# Surrogate-model predictions for materials that may not exist (not first-principles results)

When GaAl$_{2}$(AsO$_{4}$)$_{3}$ (C2) is calculated with ML-r²SCAN, the largest piezoelectric shear constant d is 9 pC/N. When barium aluminum sulfide (Ba$_{3}$Al$_{12}$S$_{20}$) (Pmn2$_{1}$) is calculated with ML-r²SCAN, the largest piezoelectric shear constant d is 10 pC/N. When Ag$_{2}$CaGeS$_{4}$ (I$\bar{4}$) is calculated with ML-r²SCAN, the largest piezoelectric shear constant d is 57 pC/N. When magnesium zinc oxide (MgZn$_{2}$O$_{3}$) (Imm2) is calculated with ML-r²SCAN, the largest piezoelectric shear constant d is 11 pC/N. When LiBe$_{4}$SbO$_{7}$ (P6$_{3}$mc) is calculated with ML-r²SCAN, the largest piezoelectric shear constant d is 0.8 pC/N. We ran ML-r2SCAN+rVV10 and r2SCAN on GeKS4Y (P2_1, #4) and found that its largest piezoelectric shear constant d is 8 pC/N. When Ag$_{3}$TeI (R3) is calculated with ML-r²SCAN, the largest piezoelectric shear constant d is 29 pC/N. We ran ML-r²SCAN on silver beryllium tin sulfide (Ag$_{2}$BeSnS$_{4}$) (I$\bar{4}$2m) and found that its largest piezoelectric shear constant d is 8 pC/N.